Approximate values: calculated results with some random noise added.

The approximate HSE06 binding energy (positive if they attract) (Fermi level at mid-gap) for Al on Si's site next to Al on Si's site in 4H-SiC (P63mc) is about -0.62 eV.
In the case of Ge on Si's site next to interstitial F in alpha-quartz SiO2 (P3221) (remark: Ge_Si–F_i can rearrange into a lower defect; F_i can rearrange into a lower defect), the binding energy (positive if they attract) (Ge_Si(0) + F_i(0) → Ge_Si–F_i(0)) from approximate r²SCAN is about 0.1 eV.
In the case of N on O's site next to a vacancy of O in rhombohedral LaAlO3 (R-3c), the binding energy (positive if they attract) (N_O(-1) + v_O(0) → N_O–v_O(-1)) from approximate HSE06 is -0.14 eV.
This section concerns a vacancy–O defect pair (VSi–ON) in sinoite (disilicon dinitride oxide) (remark: O_N–v_Si(-3) may not be converged; O_N–v_Si can rearrange into a lower defect; some electrons of O_N(-3) may be the host's own; v_Si(-4) may not be converged; v_Si can rearrange into a lower defect), whose binding energy (positive if they attract) (Fermi level at the conduction band's bottom) in approximate HSE06 is 0.51 eV.
For a Sr–Ga defect pair (SrHf–GaHf) in ordered Hf0.5Zr0.5O2 (Pc, ordered alloy) (remark: the host may rearrange around Ga_Hf–Sr_Hf(-1)), approximate r²SCAN gives the binding energy (positive if they attract) (Ga_Hf(-1) + Sr_Hf(0) → Ga_Hf–Sr_Hf(-1)) as 1.66 eV.
The approximate r²SCAN number for the binding energy (positive if they attract) (F_O(+1) + v_O(+2) → F_O–v_O(+3)) of a vacancy–F defect pair (VO–FO) in corundum (alumina) is -0.67 eV.
Estimated binding energy (positive if they attract) (F_O(+1) + v_O(+1) → F_O–v_O(+2)) for a vacancy–F defect pair (VO–FO) in MgO (magnesium oxide) (Fm-3m) (approximate HSE06): -0.5 eV.
